Surrogate-model predictions

2H-WSe2 [P63/mmc], Ti on W's site next to interstitial Be
functional: estimated HSE06
E_bind (Fermi level in the middle of the gap, positive means attraction): 1.95 eV

BeO [P63mc], N migration by the interstitial mechanism, wurtzite, charge 0
functional: ML-predicted HSE06
migration barrier: 1.95 eV

monoclinic InGaZnO4 [P2/m, no. 10], Ga monovacancy complexed with P at the In position (V_Ga–P_In), compositionally ordered alloy
functional: ML-estimated HSE06
E_bind (Fermi level at the valence band maximum, positive means attraction): 0.62 eV

α-quartz SiO2, diffusion of interstitial Cr, charge state +1
functional: ML-r2SCAN
migration barrier: 0.44 eV

cubic diamond (C), Cr interstitial complexed with substitutional Au (Cr_i–Au_C)
functional: ML-estimated HSE06
remark: shallow levels aren't counted
transition level ε(0/1-) measured from the VBM: 2.98 eV

zinc-blende AlAs [F-43m], O on As's site next to Sr on Al's site
functional: surrogate HSE06
E_bind ((O_As-Sr_Al)¹⁺ from O_As¹⁺ + Sr_Al⁰, positive means attraction): 1.56 eV

4H-SiC, diffusion of Si-site Ta via Si vacancies, charge state -1
functional: ML-r2SCAN
migration barrier: 4.51 eV

β-Ga2O3 [C2/m], Cd on Ga's site next to Si on O's site
functional: ML-estimated HSE06
remark: shallow levels aren't counted
transition level ε(1-/2-) measured from the VBM: 3.89 eV

Si2N2O [Cmc21], Ca on Si's site next to Se on N's site
functional: surrogate HSE06
E_bind ((Ca_Si-Se_N)¹⁺ from Ca_Si⁰ + Se_N¹⁺, positive means attraction): 1.47 eV

zinc-blende GaAs [F-43m], N on As's site next to Sb on Ga's site
functional: ML-HSE06
E_bind ((N_As-Sb_Ga)¹⁺ from N_As⁰ + Sb_Ga²⁺ + e⁻, positive means attraction): 0.38 eV

monoclinic ordered Hf0.5Zr0.5O2 [Pc, no. 7], Si at the Zr position complexed with Be at the Hf position (Si_Zr–Be_Hf), compositionally ordered alloy
functional: surrogate HSE06
E_bind ((Be_Hf-Si_Zr)²⁻ from Be_Hf²⁻ + Si_Zr⁰, positive means attraction): 0.64 eV

diamond cubic Si [Fd-3m], Pd on Si's site next to interstitial Cu
functional: estimated HSE06
E_bind (neutral defects, positive means attraction): 1.05 eV

β-Si3N4 [P63/m, no. 176], Si monovacancy complexed with P at the N position (V_Si–P_N)
functional: ML-predicted HSE06
remark: shallow levels aren't counted
transition level ε(0/2-) measured from the VBM: 2.59 eV

cubic MgO [Fm-3m, no. 225], Li at the Mg position complexed with Br at the O position (Li_Mg–Br_O)
functional: ML-estimated HSE06
remark: shallow levels aren't counted
transition level ε(1+/0) measured down from the CBM: 5.8 eV

CuAu-I ordered InGaAs2 [P-4m2], C on As's site next to interstitial Cr, an ordered alloy
functional: surrogate HSE06
remark: shallow levels aren't counted
transition level ε(1+/0) measured down from the CBM: 0.2 eV

zinc-blende BN, Sr at the B position complexed with Mg at the B position (Sr_B–Mg_B)
functional: ML-estimated HSE06
E_bind ((Mg_B-Sr_B)²⁺ from Mg_B¹⁺ + Sr_B¹⁺, positive means attraction): 1.63 eV

zinc-blende GaSb [F-43m, no. 216], N at the Sb position complexed with Ga on the Sb site (N_Sb–Ga_Sb)
functional: ML-predicted HSE06
remark: shallow levels aren't counted
transition level ε(1-/2-) measured down from the CBM: 0.49 eV

wurtzite GaN [P63mc, no. 186], Ga interstitial complexed with Hf at the Ga position (Ga_i–Hf_Ga)
functional: estimated HSE06
remark: shallow levels aren't counted
transition level ε(4+/2+) measured from the VBM: 1.52 eV

α-quartz GeO2 [P3121, no. 152], Zn at the Ge position complexed with Mg at the Ge position (Zn_Ge–Mg_Ge)
functional: surrogate HSE06
E_bind (neutral defects, positive means attraction): 2.03 eV

rutile SnO2, C interstitial complexed with a Sn monovacancy (C_i–V_Sn)
functional: ML-HSE06
remark: shallow levels aren't counted
transition level ε(1+/0) measured from the VBM: 1.95 eV

θ-Al2O3, diffusion of interstitial Si, charge state +2
functional: estimated HSE06
migration barrier: 1 eV

o-HfO2 [Pca21, no. 29], Cd at the Hf position complexed with Ba at the Hf position (Cd_Hf–Ba_Hf)
functional: ML-estimated HSE06
E_bind ((Ba_Hf-Cd_Hf)⁰ from Ba_Hf⁰ + Cd_Hf⁰, positive means attraction): 1.21 eV

zinc-blende InP [F-43m, no. 216], Cl interstitial complexed with Ga at the P position (Cl_i–Ga_P)
functional: estimated HSE06
E_bind ((Ga_P-Cl_i)¹⁺ from Ga_P⁰ + Cl_i¹⁺, positive means attraction): 0.8 eV

rhombohedral LaAlO3 [R-3c], Ca on La's site next to interstitial Na
functional: surrogate HSE06
remark: shallow levels aren't counted
transition level ε(2+/1+) measured from the VBM: 0.04 eV

orthorhombic NiSi, diffusion of Si-site In via Si vacancies
functional: surrogate r2SCAN
migration barrier: 1.98 eV

cubic BAs, Sn at the B position complexed with Mo at the B position (Sn_B–Mo_B)
functional: ML-estimated HSE06
E_bind ((Mo_B-Sn_B)⁰ from Mo_B⁰ + Sn_B¹⁺ + e⁻, positive means attraction): 0.14 eV

wurtzite ZnO [P63mc, no. 186], Li interstitial complexed with the H interstitial (Li_i–H_i)
functional: surrogate HSE06
E_bind ((H_i-Li_i)²⁺ from H_i¹⁺ + Li_i¹⁺, positive means attraction): -0.34 eV

diamond-cubic Ge, diffusion of interstitial Te, charge state +1
functional: surrogate HSE06
migration barrier: 1.44 eV

monoclinic ZrO2 [P21/c, no. 14], Ni interstitial complexed with Sr at the Zr position (Ni_i–Sr_Zr)
functional: surrogate HSE06
remark: shallow levels aren't counted
transition level ε(1+/0) measured from the VBM: 1.22 eV

C54 TiSi2, diffusion of Ti-site P via Ti vacancies
functional: surrogate r2SCAN
migration barrier: 3.88 eV

ZnTe [F-43m], In migration by the interstitial mechanism, zinc-blende, charge +3
functional: ML-estimated HSE06
migration barrier: 1.25 eV

bcc Nb, diffusion of Nb-site N via Nb vacancies
functional: ML-r2SCAN
migration barrier: 1.25 eV